ML estimates for real and hypothetical materials (not simulated directly).

Calculations on Pd2Re5Se3 (P321) with ML-DFT (r2SCAN) (remark: without LO-TO splitting) yield a highest Γ-point phonon frequency of 282 1/cm.
With ML-DFT (r2SCAN), we obtain for the (10-10) surface of La3MoO6(BO3) (P63) (from the bulk band edges) a VBM depth below vacuum of 6.93 eV.
With ML-r2SCAN+rVV10, we obtain for a film of molybdenum disilicide (001) on zinc diphosphide (001) (remark: this method failed a lab check) a work of separation of 1.34 J/m2.
With ML-DFT (r2SCAN), we obtain for Pd12Ga9V5Nb12Zr2 (I4/mcm) a predicted Eg of 0.00 eV.
Calculations on BiAg6Zn2F21 (P2_12_12_1) with ML-r2SCAN+rVV10 yield a predicted Eg of 0.33 eV.
Calculations on C15Ag14BrCl2O3Ta (Pc) with ML-r2SCAN+rVV10 yield a ΔEf of -0.12 eV per atom.
Calculations on amorphous Ga23Si5Se72 with ML-r2SCAN+D3 (remark: a learned potential made the glass) yield a predicted Eg (without band tails) of 1.48 eV.
With an ML model of the study of adsorption in HSE06+D4 (starting from r2SCAN's structures), we obtain for the Al2GeTe(110) surface (I-42d) an adsorption energy E_ads of CO calculated using HSE06 with the D4 dispersion correction of -0.60 eV.